ML-DFT (r2SCAN) gives C in Mo at 550 K an intergranular segregation free energy of -2.27 eV.